Estimates, from a fitted model

Columns: ML-estimated lattice parameter c [ångströms]; ML-estimated formation enthalpy [eV/atom]; ML-estimated average atomic volume [Å^3]; ML-estimated bulk modulus [gigapascals]; ML-estimated T_m [K]
rhombohedral KYSe₂ (R3̄m, no. 166): 23.07 -2.02 28.6 39.5 1721
hexagonal YCo₃FeB (P6/mmm, no. 191): 5.62 -0.34 12.68 164 1630
tetragonal Na₂MoC₃SN₃ (I4₁/amd, no. 141): 10.77 -0.20 16.34 26.1 790
GeCr3Br (I4/mcm): 7.87 -0.31 16.57 67 1256
rhombohedral FePdO₂ (R3̄m, no. 166): 18.83 -1.14 11.27 182 1697
tetragonal AgSi₅Te₈ (P4̄2c, no. 112): 14.80 -0.17 30.1 25.9 784
rhombohedral YCu₄NiGe₂ (R3̄m, no. 166): 12.08 -0.36 14.46 118 1243
LiH6Se7Br (P63mc): 8.82 -0.26 19.41 14.7 432
tetragonal Y₂Ca₂GeO₇ (P4̄2₁m, no. 113): 5.72 -3.33 13.50 127 1985
hexagonal Ce₀.₀₆Tm₀.₉₄ (P6₃/mmc, no. 194): 8.43 -0.07 30.5 45.1 1625
tetragonal Ba₂Zr₆MnCl₁₂.₇₅F₄.₂₅ (I4/m, no. 87): 12.37 -2.46 22.4 37.1 1073
Li2Ge2Ag (I41/amd): 11.66 -0.25 17.00 55 959
Sn6GeO8 (P63mc): 9.05 -1.49 18.42 36.4 1051
hexagonal Mg₂GaFe (P6₃/mmc, no. 194): 6.80 -0.11 16.93 71 985
Cs4SiSb6 (P-3): 8.89 -0.44 42.8 14.0 886
tetragonal LaYbAs₂O₈ (I4₁/amd, no. 141): 8.01 -2.64 13.53 120 1893
hexagonal LaVSi₃ (P6₃/mmc, no. 194): 6.05 -0.64 17.77 114 1747
tetragonal Mn₂MoS₆ (P4₂/mnm, no. 136): 7.44 -0.73 19.63 46.3 1172
tetragonal Zn₀.₈₇Fe₀.₁₃Cu₂GeSe₄ (I4̄2m, no. 121): 11.45 -0.44 21.9 67 1075
tetragonal Ba₀.₇₃Sr₀.₂₇MoS₄ (I4₁/a, no. 88): 14.42 -1.16 26.7 32.7 1275
Bi2SeS2 (R-3m): 25.52 -0.32 26.6 43.9 998
tetragonal NdMn₂Ge₂ (I4/mmm, no. 139): 10.68 -0.57 18.29 88 1599
K2SnZnSe4 (I-42m): 6.91 -0.98 27.3 21.5 1051
MgSb2Si (I-42d): 11.60 -0.15 29.2 51 951